Cr7RuN16 (space group P-6m2), (0001) surface by ML-r2SCAN -> specific surface energy 2.20 J m-2